Approximate values from a learned model for real and hypothetical materials

When As$_2$Sb$_3$Se$_9$ (space group P2$_1$/c) is calculated with ML-r2SCAN+rVV10, the cohesive energy is 2.99 eV/atom. When BaMg2Hf2O7 (space group I4/mmm) is calculated with ML-r2SCAN with spin–orbit coupling, the conduction spin splitting coefficient α is 0.0000 eV Å. When K$_2$CF$_6$ (space group I4/m) is calculated with ML-r2SCAN+rVV10, the cohesive energy is 4.18 eV/atom. We ran ML-r2SCAN+rVV10 on TiAl (101) [P4/mmm] on BaTiO$_3$ (100) [P4mm] and found that its interface dipole is 0.09 eV.